Surrogate-model predictions for known or invented materials.

Co63Si18Fe15B4 glass; ML-r2SCAN meta-GGA (remark: a learned potential made the glass; the modulus is about 15% above a fully relaxed glass's); Young's modulus 168 GPa
amorphous 77ZrO2-23WO3 (mol%); ML-r²SCAN+rVV10 (remark: a learned potential made the glass); density 5.79 g/cm³
WLu3 electrode on HfSiO4; ML-r2SCAN meta-GGA (remark: a learned potential made the glass); unrelaxed work of separation 3.06 J/m²
MgCdTe2 (space group I-42d), Sb atom occupying a Te lattice site; an ML model of the study of a defect (r²SCAN+rVV10, against HSE06's band edges) (remark: further charges may be stable); defect's formation energy in mid-gap, under the growth that favours it 0.90 eV
amorphous 90MgO-6CaO-4SiO2 (mol%); ML-r2SCAN meta-GGA (remark: a learned potential made the glass); static dielectric constant 10.0
amorphous 62.6In2O3-22.8ZnO-14.6HfO2 (mol%); ML-r²SCAN+rVV10 (remark: a learned potential made the glass); Young's modulus 110 GPa
Cl in Al at 450 K; ML-r2SCAN meta-GGA; free energy of segregation to grain boundaries -1.41 eV
AlTi9N12 (space group C2/m), (11-1) surface; ML-RPBE; adsorption energy of O by RPBE 0.29 eV
amorphous 88MgO-12BaO (mol%); ML-r²SCAN+rVV10 (remark: a learned potential made the glass); Young's modulus 99 GPa
C3A (space group I4/mmm), native Ca interstitial; ML-r²SCAN with HSE06 band edges (remark: further charges may be stable); transition level above valence band (+1/0) 4.18 eV
Sr3Ca9Cu6Ge16 (space group P-3m1); ML-r2SCAN meta-GGA; shear modulus 39.1 GPa
interface of PbTiO3 with Ba0.5Pb0.5TiO3 on Sr0.5Ca0.5Zr0.5Ti0.5O3(001); an ML model of a dielectric-dependent hybrid with spin–orbit coupling (remark: this method failed a lab check); hole barrier from the first layer into the second 0.22 eV
MnNiPdPt (space group Pmmm); ML-r2SCAN meta-GGA; predicted band gap 0.00 eV
lead pyrotantalate (space group Cmmm); ML-r²SCAN+rVV10; predicted band gap 2.20 eV
Cu6Mg3As4S12 (space group R3), S vacancy; ML-HSE06 hybrid DFT (remark: further charges may be stable); transition level above valence band (+1/0) 0.44 eV
Bi in Ni at 500 K; ML-r2SCAN meta-GGA; free energy of segregation to grain boundaries -1.16 eV
InGeSe (space group R-3m), (10-14) surface; ML-r²SCAN+rVV10; ionization potential 5.22 eV
CaMgPtSn(111) surface (space group Amm2); ML-RPBE; adsorption energy of OH by RPBE -1.32 eV
Mg2HgSe3 (space group Imm2); ML-HSE06 hybrid DFT; electronic permittivity 5.41
ZrTi3Pb8O24(101) surface (space group Pnnm); ML-RPBE; adsorption energy of H by RPBE -1.78 eV
C10H13ClN4O3 (space group P-1); ML-r²SCAN+rVV10; mean electron effective mass 7.6 electron masses
FeB4 on c-BN(110); ML-r²SCAN with HSE06 band edges (remark: this method failed a lab check); electron barrier 2.84 eV
Ga2MoO5(11-1) surface (space group P2/c); ML-r²SCAN+rVV10; ionization potential 5.40 eV
LaMgInTe3(001) surface (space group Cmcm), from the bulk band edges; ML-r²SCAN+rVV10; ionization potential 4.98 eV